Machine-learning estimates for known or invented materials (not first-principles results)

When Au alloyed with Na (T = 750 K) is calculated with ML-DFT (r2SCAN), the free energy of segregation to grain boundaries is -0.2 eV.
We ran ML-DFT (r2SCAN) on Co alloyed with Zr (T = 600 K) and found that its free energy of segregation to grain boundaries is -1.0 eV.
We ran ML-DFT (r2SCAN) on Al alloyed with C (T = 400 K) and found that its free energy of segregation to grain boundaries is -0.5 eV.
When Zr in Pt at 600 K is calculated with ML-DFT (r2SCAN), the free energy of segregation to grain boundaries is -0.2 eV.
We ran ML-DFT (r2SCAN) on B in Al at 800 K and found that its free energy of segregation to grain boundaries is -0.8 eV.
When Ti in Pd at 900 K is calculated with ML-DFT (r2SCAN), the free energy of segregation to grain boundaries is 0.0 eV.
We ran ML-DFT (r2SCAN) on Ba in Ag at 600 K and found that its free energy of segregation to grain boundaries is -1.4 eV.
When Cu alloyed with Au (T = 550 K) is calculated with ML-DFT (r2SCAN), the free energy of segregation to grain boundaries is -0.3 eV.
We ran ML-DFT (r2SCAN) on Co alloyed with Zr (T = 400 K) and found that its free energy of segregation to grain boundaries is -1.0 eV.
When Au alloyed with Mn (T = 450 K) is calculated with ML-DFT (r2SCAN), the free energy of segregation to grain boundaries is 0.0 eV.
When Cu alloyed with I (T = 750 K) is calculated with ML-DFT (r2SCAN), the free energy of segregation to grain boundaries is -1.3 eV.
We ran ML-DFT (r2SCAN) on Zr in Ta at 650 K and found that its free energy of segregation to grain boundaries is -0.5 eV.
When Cu alloyed with Rh (T = 450 K) is calculated with ML-DFT (r2SCAN), the free energy of segregation to grain boundaries is -0.1 eV.
We ran ML-DFT (r2SCAN) on H in Au at 750 K and found that its free energy of segregation to grain boundaries is -0.1 eV.
When B in Ni at 800 K is calculated with ML-DFT (r2SCAN), the free energy of segregation to grain boundaries is -1.6 eV.
We ran ML-DFT (r2SCAN) on Mo alloyed with Re (T = 550 K) and found that its free energy of segregation to grain boundaries is -0.3 eV.